Surrogate-model predictions

When the nearest-neighbour configuration of substitutional In on the Ga site and Si occupying one Ga site in zinc-blende GaAs (F-43m) is calculated with ML-predicted HSE06, the neutral complex dissociation energy is 0.02 eV. We ran surrogate HSE06 on the nearest-neighbour configuration of one Pt atom in place of a host C atom and Ni occupying one C site in 4H-SiC (P63mc) and found that its binding energy of the complex formed via Ni_C(-1) + Pt_C(-1) → Ni_C–Pt_C(-2) is 0.97 eV.